# Properties predicted by machine learning for known or invented materials (not simulated directly)

YPdTe3 (space group P2_1/c) / ML-r²SCANh / high-frequency dielectric constant: 17
ordered SrTe0.2Se0.8 (space group I4/m) / ML-HSE06 hybrid DFT / high-frequency dielectric constant: 4.8
Li3MgHfNb3W4O24 (space group Pmm2) / ML-r2SCAN meta-GGA / high-frequency dielectric constant: 5.0
GaGeWO6 (space group P4_2nm) / ML-HSE06 hybrid DFT / high-frequency dielectric constant: 4.9
RbNpVO6 (space group C2) / ML-HSE06 hybrid DFT / high-frequency dielectric constant: 3.3
Cs2Ca4SiAs2 (space group I4/mmm) / ML-HSE06 hybrid DFT / high-frequency dielectric constant: 7.0
Rb2Ti2Cd2PbO8 (space group R3m) / ML-r2SCAN meta-GGA / high-frequency dielectric constant: 4.5
SrPbMgMoO6 (space group I-4) / ML-r2SCAN meta-GGA / high-frequency dielectric constant ε∞ (r2SCAN): 5.2
ordered Zr0.5Ti0.5VO3 (space group R3) / ML-HSE06 hybrid DFT / high-frequency dielectric constant: 6.7
K7CdNiO6 (space group P6_3mc) / ML-r2SCAN meta-GGA / high-frequency dielectric constant ε∞ (r2SCAN): 3.4
Rb12IrOs2O12 (space group P1) / ML-r2SCAN meta-GGA / high-frequency dielectric constant: 3.6
C2H8NO5P (space group P2_1/c) / ML-HSE06 hybrid DFT / high-frequency dielectric constant: 2.3
Y4Hf3SiO14 (space group P2_1/c) / ML-HSE06 hybrid DFT / high-frequency dielectric constant: 3.8
Ba4FeIrO8 (space group Cmmm) / ML-r2SCAN meta-GGA / high-frequency dielectric constant ε∞ (r2SCAN): 6.0
K5NdMoS2O12 (space group P-3m1) / ML-HSE06 hybrid DFT / high-frequency dielectric constant: 2.8
FeEuO3 (space group Pnma) / ML-HSE06 hybrid DFT / high-frequency dielectric constant: 5.4
ordered LiAl0.5Ga0.5Ge2S6 (space group Imma) / ML-r2SCAN meta-GGA / high-frequency dielectric constant ε∞ (r2SCAN): 6.4
Mg2CoO2(PO3) (space group Pbam) / ML-r²SCAN+U and HSE06 / high-frequency dielectric constant: 3.0
Ag3CuO6 (space group P1) / ML-HSE06 hybrid DFT / high-frequency dielectric constant: 12
Na3Ge6PO12 (space group I-42m) / ML-r2SCAN meta-GGA / high-frequency dielectric constant ε∞ (r2SCAN): 2.8
Mg4Nb2O9 (space group P41) / ML-HSE06 hybrid DFT / high-frequency dielectric constant: 3.7
La2YC3O9F3 (space group P3) / ML-HSE06 hybrid DFT / high-frequency dielectric constant: 2.8
FeAs2O4 (space group P4_2/mbc) / ML-PBEsol+U, on the structure from r²SCAN+U / high-frequency dielectric constant: 4.3
magnesium gallate (space group Cmcm) / ML-HSE06 hybrid DFT / high-frequency dielectric constant: 3.7
AlOsO4 (space group I4_1md) / ML-r2SCAN meta-GGA / high-frequency dielectric constant: 9
Ag2MgHfSe2S2 (space group Fmm2) / ML-r²SCAN and r²SCAN+rVV10 / high-frequency dielectric constant: 6.6
Li2BaSiO5 (space group P-1) / ML-HSE06 hybrid DFT / high-frequency dielectric constant: 2.7
Pb2HgO2Cl2 (space group C2/m) / ML-HSEsol / high-frequency dielectric constant: 4.8
Ga5Cr3O12 (space group C2/c) / ML-r²SCAN+U and HSE06 / high-frequency dielectric constant: 4.0
ordered Sr0.5Ca0.5ZnO2 (space group P2_1/m) / ML-r²SCANh / high-frequency dielectric constant: 3.6
Ba2Hf3O8 (space group P2_1/m) / ML-r²SCAN0 / high-frequency dielectric constant: 3.3
MgPt3P2Se2 (space group Fmm2) / ML-r2SCAN meta-GGA / high-frequency dielectric constant ε∞ (r2SCAN): 16